A fitted model's guesses for real and hypothetical materials

[ML-HSE06+SOC] interface of Si0.15625Ge0.71875Sn0.125 with Si0.75Ge0.25, pseudomorphic on Si0.8125Ge0.1875(001) (remark: this method failed a lab check): valence band offset Ev(Si0.15625Ge0.71875Sn0.125) − Ev(Si0.75Ge0.25) = 0.9 eV
[ML-HSE06+SOC] interface of AlAs with In0.1875Ga0.8125As, pseudomorphic on InP(001) (remark: this method failed a lab check): valence band offset Ev(AlAs) − Ev(In0.1875Ga0.8125As) = -0.5 eV
[ML-HSE06+SOC] interface of In0.75Al0.25P with AlAs0.5625P0.4375, pseudomorphic on GaAs(001) (remark: this method failed a lab check): valence band offset Ev(In0.75Al0.25P) − Ev(AlAs0.5625P0.4375) = 0.2 eV
[ML-HSE06+SOC] In0.875Ga0.125As0.75P0.25/In0.25Ga0.75As0.25Sb0.75 on In0.375Al0.625As(001) (remark: this method failed a lab check): valence band offset Ev(In0.875Ga0.125As0.75P0.25) − Ev(In0.25Ga0.75As0.25Sb0.75) = -0.8 eV
[ML-HSE06+SOC] interface of In0.125Ga0.875As0.5625P0.4375 with Zn0.375Mg0.625Te, pseudomorphic on Hg0.3125Mg0.6875Se(001) (remark: this method failed a lab check): valence band offset Ev(In0.125Ga0.875As0.5625P0.4375) − Ev(Zn0.375Mg0.625Te) = 0.4 eV
[ML-HSE06+SOC] interface of In0.4375Ga0.5625Sb with InP0.4375Sb0.5625, pseudomorphic on In0.3125Al0.6875As0.875Sb0.125(001) (remark: this method failed a lab check): valence band offset Ev(In0.4375Ga0.5625Sb) − Ev(InP0.4375Sb0.5625) = 0.4 eV
[ML-HSE06+SOC] interface of MgS0.9375Se0.0625 with Hg0.125Mg0.875S, pseudomorphic on ZnSe(001) (remark: this method failed a lab check): valence band offset Ev(MgS0.9375Se0.0625) − Ev(Hg0.125Mg0.875S) = -0.2 eV
[ML-HSE06+SOC] Al0.1875Ga0.8125N/In0.125Al0.75Ga0.125N on AlN(0001) (remark: this method failed a lab check): valence band offset Ev(Al0.1875Ga0.8125N) − Ev(In0.125Al0.75Ga0.125N) = 0.2 eV